Pr3Ga3Si [C2/m, no. 12] was studied in ML-DFT (r2SCAN), where its minimum unscreened ħω_p over polarizations equals 1.7 eV. Within ML-DFT (r2SCAN), Ca3MgSb4Rh8 [P4/mmm, no. 123] is found to have a minimum unscreened ħω_p over polarizations of 2.8 eV. Within ML-DFT (r2SCAN), ScZnNi [P63cm] is found to have a minimum unscreened ħω_p over polarizations of 3.2 eV. VCrIn [P6_3/mmc, no. 194] was studied in ML-DFT (r2SCAN), where its minimum unscreened ħω_p over polarizations equals 2.3 eV. Ca3IrZn2 [Pnma, no. 62] was studied in ML-DFT (r2SCAN), where its minimum unscreened ħω_p over polarizations equals 1.8 eV. Within ML-DFT (r2SCAN), Ca3LaIr8 [P3m1, no. 156] is found to have a minimum unscreened ħω_p over polarizations of 3.2 eV. Sr2Mg4PbSn3 [P-4m2, no. 115] was studied in ML-DFT (r2SCAN), where its minimum unscreened ħω_p over polarizations equals 0.7 eV. Al2AgSn2Au3 [P21/m] was studied in ML-DFT (r2SCAN), where its minimum unscreened ħω_p over polarizations equals 4.8 eV.